Approximate values from a learned model:

Calculations on the Ti0.2Ge0.8O2/GaN interface with ML-r2SCAN with hybrid band edges (remark: a learned potential made the glass; this method failed a lab check) yield an electron barrier from the semiconductor into the insulator of 1.31 eV.
Calculations on the Er0.6Sc0.4O1.5/4H-SiC interface with ML-r2SCAN with hybrid band edges (remark: a learned potential made the glass; this method failed a lab check; 4f levels left out) yield an electron barrier from the semiconductor into the insulator of 0.22 eV.
With ML-r2SCAN with hybrid band edges, we obtain for the Hf0.3Ti0.7O2/4H-SiC interface (remark: a learned potential made the glass; this method failed a lab check) an electron barrier from the semiconductor into the insulator of -0.22 eV.
Calculations on the Dy0.8Pr0.2O1.5/GaN interface with ML-r2SCAN with hybrid band edges (remark: a learned potential made the glass; this method failed a lab check; 4f levels left out) yield an electron barrier from the semiconductor into the insulator of 1.31 eV.